A fitted model's guesses for materials that may not exist.

| Compound | Theory | Remark | Result |
|---|---|---|---|
| In0.625Al0.25Ga0.125As/In0.5Al0.5As0.5625P0.4375 heterojunction (substrate: In0.5625Al0.4375As(001)) | ML-HSE06+SOC | this method failed a lab check | E_c(In0.5Al0.5As0.5625P0.4375) - E_c(In0.625Al0.25Ga0.125As) 0.52 eV |
| GaAs/Al0.25Ga0.75As on Si0.5625Ge0.4375(001) | ML-HSE06+SOC | this method failed a lab check | E_c(Al0.25Ga0.75As) - E_c(GaAs) 0.14 eV |
| InAs1−xSbx (x = 0.125)/ZnS heterojunction (substrate: InAs0.3125P0.6875(110)) | ML-HSE06+SOC | this method failed a lab check | E_c(ZnS) - E_c(InAs0.875Sb0.125) 0.40 eV |
| AlxGa1−xP (x = 0.6875)/Al0.625Ga0.375As0.6875Sb0.3125 heterojunction (substrate: In0.375Al0.625As(001)) | ML-HSE06+SOC | this method failed a lab check | E_c(Al0.625Ga0.375As0.6875Sb0.3125) - E_c(Al0.6875Ga0.3125P) 0.65 eV |
| In0.5625Ga0.4375As0.9375P0.0625/Al0.6875Ga0.3125As0.25Sb0.75 on GaAs(001) | ML-HSE06+SOC | this method failed a lab check | E_c(Al0.6875Ga0.3125As0.25Sb0.75) - E_c(In0.5625Ga0.4375As0.9375P0.0625) 0.49 eV |
| In0.625Ga0.375As0.5625Sb0.4375/InxGa1−xSb (x = 0.5) heterojunction (substrate: InP(110)) | ML-HSE06+SOC | this method failed a lab check | E_c(In0.5Ga0.5Sb) - E_c(In0.625Ga0.375As0.5625Sb0.4375) 0.22 eV |
| InAs1−xPx (x = 0.3125)/InxGa1−xAs (x = 0.9375) heterojunction (substrate: Al0.4375Ga0.5625Sb(001)) | ML-HSE06+SOC | this method failed a lab check | E_c(In0.9375Ga0.0625As) - E_c(InAs0.6875P0.3125) -0.15 eV |
| InxGa1−xAs (x = 0.5625)/AlAs1−xSbx (x = 0.375) heterojunction (substrate: AlAs0.75P0.25(001)) | ML-HSE06+SOC | this method failed a lab check | E_c(AlAs0.625Sb0.375) - E_c(In0.5625Ga0.4375As) 0.38 eV |
| In0.3125Ga0.6875As0.25Sb0.75/AlP on GaSb(001) | ML-HSE06+SOC | this method failed a lab check | E_c(AlP) - E_c(In0.3125Ga0.6875As0.25Sb0.75) -0.13 eV |
| ZnS0.0625Se0.875Te0.0625/InAs0.6875P0.3125 on InP(001) | ML-HSE06+SOC | this method failed a lab check | E_c(InAs0.6875P0.3125) - E_c(ZnS0.0625Se0.875Te0.0625) -0.63 eV |
| Zn0.875Mg0.125Se0.9375Te0.0625/InxAl1−xAs (x = 0.25) heterojunction (substrate: In0.0625Ga0.9375As(001)) | ML-HSE06+SOC | this method failed a lab check | E_c(In0.25Al0.75As) - E_c(Zn0.875Mg0.125Se0.9375Te0.0625) 0.22 eV |
| In0.375Al0.4375Ga0.1875As0.4375Sb0.5625/AlxGa1−xAs (x = 0.75) heterojunction (substrate: InP(001)) | ML-HSE06+SOC | this method failed a lab check | E_c(Al0.75Ga0.25As) - E_c(In0.375Al0.4375Ga0.1875As0.4375Sb0.5625) -0.09 eV |